Machine-learning estimates, not calculations

Formula	Theory	Remark	Result
cubic ZnS(100) on tetragonal Ga2AsP(100) [zincblende (110)]	ML-r2SCAN+rVV10	-	interface separation energy 0.7 J m-2
P-31m Ta2N(10-10) on P63/mmc MoS2(0001)	ML-r2SCAN+rVV10	this method failed a lab check: work of separation	interface separation energy 1.4 J m-2
cubic YP(100) on cubic Na(100)	ML-r2SCAN+rVV10	-	interface separation energy 0.7 J m-2
RuAl(110) on WO3(−101) (monoclinic tungsten trioxide structure)	ML-r2SCAN+rVV10	this method failed a lab check: a work of adhesion's change between two substrates	work of interfacial separation per unit area 1.1 J m-2
P4/mmm TiAlN2(001) [rock salt (100)] on Pnma FeB(210)	ML-r2SCAN+rVV10	-	interface separation energy 3 J m-2
orthorhombic CuSe2(010) on hexagonal CdSe(10-10)	ML-r2SCAN+rVV10	this method failed a lab check: work of separation	interface separation energy 0.3 J m-2
Cmcm CrB(021) on Pnnm OsP2(001)	ML-r2SCAN+rVV10	this method failed a lab check: work of separation	interface separation energy 4.6 J m-2
Ti-terminated Ti5Si3(0001)/Cu(001) interface	ML-r2SCAN+rVV10	this method has passed no lab check, and failed one on pairs that react	work of interfacial separation per unit area 3.6 J m-2
SrO-terminated SrTiO3(001)/Zr(0001) interface	ML-r2SCAN+rVV10	this method failed a lab check: a work of adhesion's change between two substrates	work of interfacial separation per unit area 1.7 J m-2
Cmcm ZrSi2(010) on R-3m Sb2Te2Se(0001)	ML-r2SCAN+rVV10	this method failed a lab check: work of separation	interface separation energy 1.6 J m-2
orthorhombic CoGe2(110) on tetragonal Mo3B2(100)	ML-r2SCAN+rVV10	-	interface separation energy 4.9 J m-2
hexagonal V2AlC(0001) on rhombohedral AlF3(0001)	ML-r2SCAN+rVV10	this method failed a lab check: work of separation	interface separation energy 1.9 J m-2
cubic YZn(110) on orthorhombic MoP2(010)	ML-r2SCAN+rVV10	-	interface separation energy 2.4 J m-2
cubic NaI(100) on cubic Sc2O3(100)	ML-r2SCAN+rVV10	-	interface separation energy 0.6 J m-2
hexagonal YCo5(0001) on cubic InP(100)	ML-r2SCAN+rVV10	this method failed a lab check: work of separation	interface separation energy 2.6 J m-2
Pmmn CuTe(001) on P63/mmc Ta3AlC2(0001)	ML-r2SCAN+rVV10	-	interface separation energy 1.7 J m-2
Fm-3m Pb(100) on P4/mmm MnPt(110)	ML-r2SCAN+rVV10	-	interface separation energy 2 J m-2
orthorhombic PdSi(111) on tetragonal Sr4As2O(001)	ML-r2SCAN+rVV10	this method failed a lab check: work of separation	interface separation energy 1.3 J m-2
orthorhombic CoGe2(201) on orthorhombic Pd3B(001)	ML-r2SCAN+rVV10	-	interface separation energy 2.7 J m-2
hexagonal MoS2(0001) on cubic SrZrO3(110)	ML-r2SCAN+rVV10	-	interface separation energy 0.4 J m-2
tetragonal K2MgH4(001) on tetragonal LaSF(101)	ML-r2SCAN+rVV10	-	interface separation energy 0.4 J m-2
Fm-3m NbN(100) on P4/nmm BiOCl(001)	ML-r2SCAN+rVV10	this method failed a lab check: work of separation	interface separation energy 0.6 J m-2
P-6m2 MoC(10-10) on Cmcm ScGe2(010)	ML-r2SCAN+rVV10	-	interface separation energy 3.2 J m-2
cubic Y2C3(100) on hexagonal Os(10-10)	ML-r2SCAN+rVV10	-	interface separation energy 3.2 J m-2
hexagonal Pd2Si(10-10) on cubic PtSn2(110)	ML-r2SCAN+rVV10	-	interface separation energy 2.2 J m-2
zinc blende-type BN(110)/Na(110) interface	ML-r2SCAN+rVV10	this method failed its lab check	work of interfacial separation per unit area 1.1 J m-2
orthorhombic PdGe(101) on hexagonal TaB2(10-11)	ML-r2SCAN+rVV10	-	interface separation energy 2.1 J m-2
cubic YH2(110) on cubic AuZn(100)	ML-r2SCAN+rVV10	-	interface separation energy 2.1 J m-2
hexagonal V2AlC(0001) on hexagonal Hf(0001)	ML-r2SCAN+rVV10	-	interface separation energy 4.8 J m-2
Im-3m W(110) on P42/mnm MgH2(101)	ML-r2SCAN+rVV10	this method failed a lab check: work of separation	interface separation energy 2.5 J m-2
cubic TlBr(110) on cubic CdTe(110)	ML-r2SCAN+rVV10	-	interface separation energy 0.3 J m-2
cubic PdSb2(111) on tetragonal Sr4P2O(101)	ML-r2SCAN+rVV10	this method failed a lab check: work of separation	interface separation energy 1.5 J m-2